| Crystal | Space group | Case | Method | Remark | Result |
|---|---|---|---|---|---|
| Al0.5625Ga0.4375As/In0.0625Al0.4375Ga0.5As on GaAs(001) | - | - | ML-HSE06+SOC | this method failed a lab check | ΔE<sub>v</sub> (Al<sub>0.5625</sub>Ga<sub>0.4375</sub>As relative to In<sub>0.0625</sub>Al<sub>0.4375</sub>Ga<sub>0.5</sub>As) -0.10 eV |
| tetragonal HoIr<sub>2</sub>Tb<sub>2</sub> | No. 127 | (100) slab | ML-r2SCAN | - | E<sub>vac</sub> − E<sub>F</sub> 3.11 eV |
| monoclinic O<sub>4</sub>Ta<sub>3</sub> | No. 12 | - | ML-r2SCAN | - | average linear thermal expansion coefficient at room temperature 4.7 ppm/K |
| rhombohedral BiTe<sub>2</sub>Tl | No. 166 | - | ML-HSE06+D3 | - | estimated band gap E<sub>g</sub> 0.57 eV |
| orthorhombic La<sub>2</sub>Se<sub>3</sub> | No. 62 | selenium hopping between interstitial positions, path: the easiest | ML-HSE06 on a learned potential's paths | - | E<sub>m</sub> 0.38 eV |
| monoclinic CrHf<sub>8</sub>Ru<sub>2</sub> | No. 12 | - | ML-r2SCAN | - | formation energy per atom -0.23 eV/atom |
| Co5Ir2 | C2/m | - | ML-r2SCAN | - | formation energy per atom 0.03 eV/atom |
| tetragonal As<sub>3</sub>Ni<sub>4</sub>Sc<sub>2</sub>Sn | No. 115 | - | ML-r2SCAN | - | formation energy per atom -0.64 eV/atom |
| monoclinic KO<sub>8</sub>PdW<sub>2</sub> | No. 12 | - | ML-r2SCAN | - | valence-band hole effective mass 2.77 mₑ |
| Fm-3m NdN(100) on I4/mmm K2MgH4(001) | - | - | ML-r2SCAN+rVV10 with HSE06 band edges | 4f levels left out | ΔE<sub>v</sub> (NdN relative to K<sub>2</sub>MgH<sub>4</sub>) 1.97 eV |
| (SiO<sub>2</sub>)<sub>0.758</sub>(Al<sub>2</sub>O<sub>3</sub>)<sub>0.186</sub>(B<sub>2</sub>O<sub>3</sub>)<sub>0.056</sub> glass | - | - | ML-r2SCAN+rVV10 | a learned potential made the glass | mass density 2.33 g/cc |
| tetragonal Pt | No. 139 | (110) slab | ML-r2SCAN+rVV10 | - | surface energy 2.28 J m⁻² |
| anti-rutile-structured Ti<sub>2</sub>N(110) covered by Rh(111) | - | - | ML-r2SCAN+rVV10 | this method failed a lab check | ideal work of separation (W<sub>sep</sub>) 4.57 J m⁻² |
| a-Ta<sub>0.6</sub>Mg<sub>0.4</sub>O<sub>1.9</sub> in contact with InP | - | - | ML-r2SCAN with hybrid band edges | a learned potential made the glass; this method failed a lab check | ΔE<sub>c</sub> (Ta<sub>0.6</sub>Mg<sub>0.4</sub>O<sub>1.9</sub> relative to InP) 2.34 eV |
| monoclinic CsCu<sub>2</sub>F<sub>8</sub> | No. 12 | - | ML-r2SCAN+U+rVV10 | - | formation energy per atom -1.74 eV/atom |
| Sc dissolved in Ru at 800 K | - | - | ML-r2SCAN | - | Gibbs energy of GB segregation -0.54 eV |
| β-Ga<sub>0.75</sub>Al<sub>1.25</sub>O<sub>3</sub>/β-Al<sub>1.5</sub>In<sub>0.25</sub>Ga<sub>0.25</sub>O<sub>3</sub> interface on a (−201) β-Al<sub>0.75</sub>In<sub>0.5</sub>Ga<sub>0.75</sub>O<sub>3</sub> substrate | - | - | an ML model of a dielectric-dependent hybrid+SOC | this method failed a lab check | ΔE<sub>v</sub> (β-Al<sub>1.25</sub>Ga<sub>0.75</sub>O<sub>3</sub> relative to β-Al<sub>1.5</sub>In<sub>0.25</sub>Ga<sub>0.25</sub>O<sub>3</sub>) -0.01 eV |
| MnV4O12 | Pma2 | - | ML-r2SCAN+U | without LO-TO splitting | maximum zone-center phonon frequency (no LO-TO splitting) 1056 cm-1 |
| orthorhombic InN<sub>2</sub>Sc | No. 26 | In_Sc–Sc_In double antisite, charge: 0 | ML-r2SCAN | - | formation energy of a pair of neighbouring anti-site defects -0.21 eV |
| NbS<sub>2</sub>Br<sub>2</sub> homobilayer | - | - | ML-r2SCAN+rVV10 | this method failed a lab check | interfacial work of separation 0.224 J m⁻² |
| tetragonal Al<sub>4</sub>As<sub>3</sub>In<sub>5</sub>Sb<sub>6</sub> | No. 115 | - | ML-B3LYP | - | static dielectric constant ε<sub>0</sub> 13.1 |
| triclinic C<sub>19</sub>H<sub>12</sub>Cl<sub>2</sub>O<sub>2</sub>Cr | No. 2 | - | ML-r2SCAN+rVV10 | - | average electron effective mass 10.1 mₑ |
| hexagonal WN(10-10) on top of monoclinic NbAs<sub>2</sub>(001) | - | - | ML-r2SCAN+rVV10 | this method failed a lab check | separation work 2.39 J m⁻² |
| (SiO<sub>2</sub>)<sub>0.529</sub>(ZrO<sub>2</sub>)<sub>0.322</sub>(La<sub>2</sub>O<sub>3</sub>)<sub>0.149</sub> glass | - | - | ML-r2SCAN with HSE06's shift | a learned potential made the glass; this method failed a lab check | estimated optical band gap E<sub>g</sub> from the Tauc plot 5.76 eV |